Read every value below as a machine-learned estimate of what the stated method would give, not as a calculation or measurement. Some random noise has been added.

Our estimated HSE06 estimate of the interstitial-to-cluster binding energy for S at an interstitial site trapped by a dopant-vacancy complex of composition Sb2V in germanium (remark: all defects neutral) is 2.4 eV.
Within the estimated HSE06 approximation, the stepwise interstitial binding energy for the Mn interstitial held at the SV complex in Si (remark: all defects neutral) takes the value 2.91 eV.
At the estimated HSE06 level, the pair binding strength (energy by which the neutral pair lies below its separate neutral constituents) for a complex of a single Cr interstitial and a single Cd atom replacing Si at nearest-neighbour separation in silicon is 1.9 eV.
Density functional theory with estimated HSE06 puts the binding energy (separated minus paired, all defects neutral) for the 1NN complex of Ba at a site normally held by Ge with the S_Ge substitutional defect in SiGe, ordered as zinc blende (the real alloy is random) at 2.69 eV.
We report the estimated HSE06 neutral-pair binding energy for silicon containing B substituting for Si and one Ag atom in an interstitial position as nearest neighbours as about 1.0 eV.
For a single Ti interstitial next to a substitutional Zn atom in germanium, the estimated HSE06 pair binding strength (energy by which the neutral pair lies below its separate neutral constituents) is 2.01 eV.
